# Values estimated by a neural network for known or invented materials (not first-principles results)

[ML-r2SCAN] Pd on a diamond(111) substrate: interface energy per unit area = 3.35 J/m^2
[ML-r2SCAN] Cd on a GaP(100) substrate: interface energy per unit area = 0.70 J/m^2
[ML-r2SCAN] InBi on a β-Ga2O3(100) substrate: interface energy per unit area = 0.93 J/m^2
[ML-r2SCAN] YGa on an AlGaAs2(001) substrate: interface energy per unit area = -0.63 J/m^2
[ML-r2SCAN] VZn3 on an AlN(000-1) substrate: interface energy per unit area = 1.83 J/m^2
[ML-r2SCAN] VP on an O-terminated diamond(100) substrate: interface energy per unit area = -2.42 J/m^2
[ML-r2SCAN] Pb on AlGaSb2(001): interface energy per unit area = 0.45 J/m^2
[ML-r2SCAN] ScSi on a β-Ga2O3(001) substrate: interface energy per unit area = -3.24 J/m^2
[ML-r2SCAN] Ni on a 6H-SiC(0001) substrate: interface energy per unit area = 1.02 J/m^2
[ML-r2SCAN] Co2Si on a GaAs(100) substrate: interface energy per unit area = 1.67 J/m^2
[ML-r2SCAN] Hf2Cu on a GaAs(100) substrate: interface energy per unit area = -0.08 J/m^2
[ML-r2SCAN] ZrNi on a CdTe(110) substrate: interface energy per unit area = 0.30 J/m^2